Estimates for ideal, clean interfaces

At the ML-r2SCAN+rVV10 level, hexagonal Hf(0001) grown on orthorhombic Y<sub>4</sub>C<sub>5</sub>(100) shows an ideal work of separation (W<sub>sep</sub>) of 2.3 J/m².
According to ML-r2SCAN+rVV10, hexagonal MoS<sub>2</sub>(0001) grown on hexagonal Li<sub>3</sub>As(0001) has an ideal work of separation (W<sub>sep</sub>) of 0.4 J/m².
According to ML-r2SCAN+rVV10, monoclinic InTaO<sub>4</sub>(110) grown on cubic TiPtGe(110) has an ideal work of separation (W<sub>sep</sub>) of 2.1 J/m².
At the ML-r2SCAN+rVV10 level, monoclinic Sr<sub>2</sub>Ru<sub>3</sub>O<sub>10</sub>(10-1) grown on cubic V<sub>3</sub>Sb(100) shows an ideal work of separation (W<sub>sep</sub>) of 5 J/m².
At the ML-r2SCAN+rVV10 level, orthorhombic Ir<sub>2</sub>Si(001) grown on cubic CoSi<sub>2</sub>(111) shows an ideal work of separation (W<sub>sep</sub>) of 3.5 J/m².
According to ML-r2SCAN+rVV10, cubic ScAl<sub>3</sub>(100) grown on hexagonal Sr(10-10) has an ideal work of separation (W<sub>sep</sub>) of 1.6 J/m².
At the ML-r2SCAN+rVV10 level, anti-ThCr2Si2-type Gd<sub>2</sub>BiO<sub>2</sub>(103) grown on orthorhombic CuSbS<sub>2</sub>(001) (remark: this method failed a lab check: work of separation) shows an ideal work of separation (W<sub>sep</sub>) of 1.1 J/m².
At the ML-r2SCAN+rVV10 level, P63/mmc Pt2B(10-10) on P63mc AlN(10-10) (remark: this method failed a lab check: work of separation) shows an ideal work of separation (W<sub>sep</sub>) of 2.9 J/m².
At the ML-r2SCAN+rVV10 level, the Ta-terminated Ta<sub>2</sub>N(0001)/Hf(0001) interface (remark: this method has passed no lab check, and failed one on pairs that react) shows a separation work of 5 J/m².
According to ML-r2SCAN+rVV10, tetragonal Hf<sub>2</sub>Si(001) grown on γ-AgI(100) (remark: this method failed a lab check: work of separation) has an ideal work of separation (W<sub>sep</sub>) of 2.1 J/m².
At the ML-r2SCAN+rVV10 level, hexagonal Ti<sub>2</sub>GaC(0001) grown on tetragonal InGaP<sub>2</sub>(112) [zincblende (110)] (remark: this method failed a lab check: work of separation) shows an ideal work of separation (W<sub>sep</sub>) of 3.2 J/m².
At the ML-r2SCAN+rVV10 level, cubic Rb<sub>2</sub>SnCl<sub>6</sub>(111) grown on hexagonal CdS(10-10) shows an ideal work of separation (W<sub>sep</sub>) of 0.3 J/m².